1. (001) orthorhombic Cs3 Ge4 In2 Pt6 surface in Fmmm, no. 69: ML-r2SCAN E_surf 0.18 J/m2
2. HfIr/a-HfO2: ML-r2SCAN (remark: a learned potential made the glass) unrelaxed Wad 3.72 J/m2
3. P4/nmm PbClF(001) on P-4m2 Si3Ge(210) [diamond structure (310)]: ML-r2SCAN+rVV10 (remark: this method failed a lab check) W_sep 0.45 J/m2
4. tetragonal Cd1 Mg1 P4 Si2 in I-4, no. 82, Li_Cd defect: ML-HSE06 (remark: further charges may be stable) acceptor level (0/1-) above Ev 0.14 eV
5. tetragonal Al3 Fe1 Zn2 in P4/mmm, no. 123: ML-r2SCAN estimated band-gap energy 0.00 eV
6. Ta(110) on LiGaO2(100) (β-NaFeO2 structure): ML-r2SCAN+rVV10 with HSE06 band edges Ec − EF at the interface 0.93 eV
7. tetragonal Ag3 O1 Se7 Y3 Zn2 in P-4m2, no. 115: ML-r2SCAN+rVV10, without spin-orbit coupling, over all directions conduction-band effective mass 0.238 m0
8. β-Al1.25In0.5Ga0.25O3/β-(AlxGa1−x)2O3 (x = 0.75), (010) orientation, at the in-plane lattice constant of β-Ga2O3: an ML model of a dielectric-dependent hybrid + SOC (remark: this method failed a lab check) valence-band edge of β-Al1.25In0.5Ga0.25O3 above that of β-Al1.5Ga0.5O3 -0.02 eV
9. (01-12) rhombohedral Cr1 O6 Rh3 surface in R3, no. 146: ML-r2SCAN+U valence band maximum below the vacuum level 5.22 eV
10. melt-quenched amorphous Ag15Ge4Si68As13: ML-r2SCAN with HSE06's shift (remark: a learned potential made the glass; this method failed a lab check) estimated E_Tauc 0.87 eV
11. cubic B1 Hf1 In1 Ir6 in F-43m, no. 216: ML-r2SCAN ωp 3.69 eV
12. melt-quenched amorphous (SiO2)0.551(ZnO)0.429(B2O3)0.02: ML-r2SCAN with HSE06's shift (remark: a learned potential made the glass; this method failed a lab check) estimated E_Tauc 4.37 eV
13. monoclinic Br2 Ce1 O1 in P2_1/m, no. 11, neutral Vac_Br defect, Br-rich: ML-r2SCAN energy of formation 1.45 eV
14. K2S(110)/Na2Se(110): ML-r2SCAN+rVV10 with HSE06 band edges valence-band edge of K2S above that of Na2Se -0.07 eV
15. melt-quenched amorphous (SnO2)0.469(In2O3)0.143(MgO)0.217(TiO2)0.171: ML-r2SCAN with HSE06's shift (remark: a learned potential made the glass; this method failed a lab check) estimated E_Tauc 3.15 eV
16. ZnSe0.6875Te0.3125/In0.5Al0.5As0.875Sb0.125 on Al0.75Ga0.25As(001): ML-HSE06 + SOC (remark: this method failed a lab check) conduction-band edge of In0.5Al0.5As0.875Sb0.125 above that of ZnSe0.6875Te0.3125 -0.15 eV